Approximate values from a learned model for materials that may not exist.

MgNiB8O14 (space group Amm2) | ML-r2SCAN+U | shear modulus G 143 GPa
Li2NiPt3O8 (space group R-3m) | ML-DFT-HSE06 | estimated bandgap energy 3.23 eV
aluminum selenide (space group P-31m), (0001) surface plane | ML-DFT-r2SCAN | surface energy σ 0.03 J/m2
ordered Cs0.75Rb0.25 (space group P21212), (001) surface plane | ML-r2SCAN+rVV10 | electron work function 2.05 eV
amorphous Al–Sn–O (33.9 at.% Al, 5.1 at.% Sn and 61 at.% O) | ML-DFT-r2SCAN (remark: a learned potential made the glass) | low-frequency dielectric constant 9.6
Nb2Tl2Ga2Si2O13 (space group P21) | ML-DFT-r2SCAN | optical dielectric constant 3.64
CuSc5Se8 (space group F-43m), (110) surface plane | ML-r2SCAN+D4 | surface energy σ 0.65 J/m2
LiAlS2 (space group I-42d), Li migration by the vacancy mechanism, charge: 1, path: the easiest | ML-HSE06 on a learned potential's paths | migration barrier E_m 0.62 eV
Li2SiP2 (space group P21/c) | ML-r2SCANh (remark: without LO-TO splitting) | highest phonon wavenumber at q = 0 (without LO–TO splitting) 561 cm^-1
Lu4Be9N3 (space group R-3m) | ML-DFT-r2SCAN | electrical resistivity at 300 K 24.8 micro-ohm cm
Hf3Ni2Si3 (space group Cmcm) | ML-DFT-r2SCAN | shear modulus G 106 GPa
GaN/a-Sc0.6Ge0.4O1.7 interface | ML-r2SCAN with hybrid band edges (remark: a learned potential made the glass; this method failed a lab check) | electron injection barrier 1.67 eV
Rb2Ba7YF30 (space group P-1) | ML-DFT-HSE06 | optical dielectric constant 2.53
amorphous Zn68Hf32 oxide | ML-r2SCAN+rVV10 (remark: a learned potential made the glass) | mass density (ρ) 7.13 g cm⁻³
interface of In0.125Al0.6875Ga0.1875N with InxAl1−xN (x = 0.1875) (substrate: GaN(0001)) | ML-HSE06+SOC (remark: this method failed a lab check) | band offset VBM(In0.125Al0.6875Ga0.1875N) − VBM(In0.1875Al0.8125N) -0.04 eV
Li5VO(PO4)2 (space group Ibam) | ML-r2SCAN+U | estimated bandgap energy 1.57 eV
Ag4CdSi2Se7 (space group P21), Ag_Cd + Cd_Ag antisite pair, charge: 0 | ML-DFT-r2SCAN | swap energy ΔE_swap for two nearby atoms 0.13 eV
SrAu2GeSe2S2 (space group C2) | ML-DFT-r2SCAN | r2SCAN electronic dielectric constant 6.91
amorphous Si68Ti32 at 2.301 g/cm³ | ML-r2SCAN+rVV10 (remark: a learned potential made the glass) | ΔE_f -0.09 eV per atom
NiPt2Al3 (space group P-3m1), (30-32) surface plane | ML-DFT-r2SCAN | electron work function 4.69 eV
amorphous Si39La37Zr24 oxynitride with 43% N | ML-r2SCAN+rVV10 (remark: a learned potential made the glass) | mass density (ρ) 5.04 g cm⁻³
Sr2NiO4 (space group Fd-3m) | ML-r2SCAN+U | shear modulus G 33.2 GPa
SrAlOsO6 (space group P312) | ML-DFT-r2SCAN | enthalpy of formation -2.21 eV per atom
SiGe3/a-Al0.5Ca0.5O0.76N0.33 interface | ML-r2SCAN with hybrid band edges (remark: a learned potential made the glass; this method failed a lab check) | electron injection barrier 1.71 eV